# Predictions of a model fitted to DFT for materials that may not exist

With ML-r2SCAN, we obtain for a film of Pt₃Rh on Al₂O₃, interfacial oxygen 7 nm⁻² (remark: a learned potential made the glass; this method failed a lab check) an effective work function of 6.5 eV.
Calculations on a film of Tl₃Zr on Al₂O₃, interfacial oxygen 4.5 nm⁻² with ML-r2SCAN (remark: a learned potential made the glass; this method failed a lab check) yield an effective work function of 4.4 eV.
With ML-r2SCAN, we obtain for a film of Sc on Al₂O₃ (remark: a learned potential made the glass; this method failed a lab check) an effective work function of 3.4 eV.
Calculations on a film of GaV on Al₂O₃ with ML-r2SCAN (remark: a learned potential made the glass; this method failed a lab check) yield an effective work function of 4.2 eV.
With ML-r2SCAN, we obtain for a film of crystalline WYN₂ on HfO₂, interfacial oxygen 2 nm⁻² (remark: a learned potential made the glass; this method failed a lab check) an effective work function of 3.7 eV.
With ML-r2SCAN, we obtain for a film of TaPd on Al₂O₃ (remark: a learned potential made the glass; this method failed a lab check) an effective work function of 4.3 eV.
Calculations on Nb3Bi on amorphous HfO2 with ML-r2SCAN (remark: a learned potential made the glass; this method failed a lab check) yield an effective work function of 4.0 eV.
Calculations on a film of largely disordered Sc₃Ni on Al₂O₃ with ML-r2SCAN (remark: a learned potential made the glass; this method failed a lab check) yield an effective work function of 3.3 eV.
Calculations on a film of crystalline YZrN₂ on HfO₂, interfacial oxygen 4.5 nm⁻² with ML-r2SCAN (remark: a learned potential made the glass; this method failed a lab check) yield an effective work function of 4.0 eV.
With ML-r2SCAN, we obtain for a film of Pd₃Ni on Al₂O₃ (remark: a learned potential made the glass; this method failed a lab check) an effective work function of 4.9 eV.
With ML-r2SCAN, we obtain for a film of Ba₃Ca on HfO₂, interfacial oxygen 2 nm⁻² (remark: a learned potential made the glass; this method failed a lab check) an effective work function of 3.3 eV.
With ML-r2SCAN, we obtain for a film of largely disordered PbRu on HfO₂, interfacial oxygen 2 nm⁻² (remark: a learned potential made the glass; this method failed a lab check) an effective work function of 4.7 eV.
Calculations on a film of Zr₃Ba on HfO₂ with ML-r2SCAN (remark: a learned potential made the glass; this method failed a lab check) yield an effective work function of 3.2 eV.
Calculations on crystalline Hf3Ta on amorphous HfO2 with ML-r2SCAN (remark: a learned potential made the glass; this method failed a lab check) yield an effective work function of 3.6 eV.
Calculations on a film of Sb₃Sc on ZrO₂ with ML-r2SCAN (remark: a learned potential made the glass; this method failed a lab check) yield an effective work function of 3.9 eV.
Calculations on Al3Zr on amorphous ZrO2 with ML-r2SCAN (remark: a learned potential made the glass; this method failed a lab check) yield an effective work function of 3.7 eV.
Calculations on a film of crystalline Ru₃Al on ZrO₂ with ML-r2SCAN (remark: a learned potential made the glass; this method failed a lab check) yield an effective work function of 4.3 eV.
Calculations on a film of CaMg on ZrO₂ with ML-r2SCAN (remark: a learned potential made the glass; this method failed a lab check) yield an effective work function of 3.5 eV.
Calculations on a film of TcTi on Al₂O₃, interfacial oxygen 4.5 nm⁻² with ML-r2SCAN (remark: a learned potential made the glass; this method failed a lab check) yield an effective work function of 4.2 eV.
With ML-r2SCAN, we obtain for a film of Os₃Ti on HfSiO₄ (remark: a learned potential made the glass; this method failed a lab check) an effective work function of 4.4 eV.
With ML-r2SCAN, we obtain for a film of Al₃Zr on SiO₂ (remark: a learned potential made the glass; this method failed a lab check) an effective work function of 4.0 eV.
With ML-r2SCAN, we obtain for a film of Nb₃Pt on ZrO₂, interfacial oxygen 4.5 nm⁻² (remark: a learned potential made the glass; this method failed a lab check) an effective work function of 4.0 eV.
With ML-r2SCAN, we obtain for a film of Sr₃Nb on Al₂O₃, interfacial oxygen 7 nm⁻² (remark: a learned potential made the glass; this method failed a lab check) an effective work function of 3.1 eV.
Calculations on a film of Ga₃Au on HfSiO₄ with ML-r2SCAN (remark: a learned potential made the glass; this method failed a lab check) yield an effective work function of 4.2 eV.
Calculations on a film of crystalline Tc on Al₂O₃, interfacial oxygen 2 nm⁻² with ML-r2SCAN (remark: a learned potential made the glass; this method failed a lab check) yield an effective work function of 4.6 eV.
Calculations on crystalline Al3MoN4 on amorphous Al2O3 with 4.5 O/nm² between them with ML-r2SCAN (remark: a learned potential made the glass; this method failed a lab check) yield an effective work function of 4.7 eV.
Calculations on a film of crystalline Ag₃Re on ZrO₂ with ML-r2SCAN (remark: a learned potential made the glass; this method failed a lab check) yield an effective work function of 4.1 eV.
Calculations on a film of crystalline Cu₃Ta on SiO₂ with ML-r2SCAN (remark: a learned potential made the glass; this method failed a lab check) yield an effective work function of 4.1 eV.
With ML-r2SCAN, we obtain for a film of Sr₃Nb on SiO₂ (remark: a learned potential made the glass; this method failed a lab check) an effective work function of 2.9 eV.
With ML-r2SCAN, we obtain for IrV on amorphous ZrO2 (remark: a learned potential made the glass; this method failed a lab check) an effective work function of 4.3 eV.
With ML-r2SCAN, we obtain for a film of crystalline NbZrN₂ on Al₂O₃ (remark: a learned potential made the glass; this method failed a lab check) an effective work function of 4.1 eV.
With ML-r2SCAN, we obtain for a film of OsMg on Al₂O₃ (remark: a learned potential made the glass; this method failed a lab check) an effective work function of 3.3 eV.